Surrogate-model predictions

ferroelectric orthorhombic HfO2, Se at a site normally held by O paired with one Zr atom in place of a host Hf atom at nearest-neighbour distance
functional: estimated HSE06
remark: shallow levels aren't counted
(+4/+2) level measured from the valence band maximum: 1.06 eV